Ti2O3(SO4) (C2) by ML-r2SCAN+rVV10 → elastic shear modulus 55 GPa